Machine-learning estimates, not calculations

Al2O3 [R-3c], interstitial W diffusion, corundum, charge 0 by surrogate r2SCAN => activation energy for migration 2.63 eV
HfSiO4, Mn interstitial in charge state +3, zircon-type by ML-predicted HSE06 => migration barrier 0.66 eV
GaN, vacancy-mediated W_Ga (V_Ga partner) with charge -2, wurtzite by ML-r2SCAN => kinetic barrier to long-range diffusion 2.76 eV
ZrO2 [P21/c], Zr-site Cd with an adjacent Zr vacancy, q = -6, monoclinic by estimated HSE06 => migration barrier 2.19 eV
Ga2O3 [C2/m], W_Ga with a neighbouring V_Ga, q = 0, β-phase by surrogate r2SCAN => diffusion barrier 3.01 eV
ZnO, Nb_Zn–V_Zn pair, q = -1, wurtzite by estimated HSE06 => migration barrier 1.68 eV
bulk 2H-WS2, interstitial Sc atoms in the +1 charge state by ML-estimated r2SCAN => rate-limiting migration barrier 1.38 eV
TiSi2 [Fddd], O on Ti moving with a neighbouring V_Ti, C54 by surrogate r2SCAN => migration barrier 3.97 eV
β-Si3N4, interstitial Ga carrying total charge 0 by ML-predicted HSE06 => migration energy 0.26 eV
SiC [P63mc], Ru on the Si site paired with a Si vacancy with charge -1, 4H by surrogate r2SCAN => rate-limiting migration barrier 3.64 eV
bixbyite Y2O3, -1 state of B_int by ML-HSE06 => long-range migration barrier 1.94 eV
In0.5Ga0.5As, with In and Ga in alternate (001) planes (the real alloy is mostly random), Lu_int, q = +3 by ML-estimated HSE06 => energy barrier for diffusion (excluding formation) 1.53 eV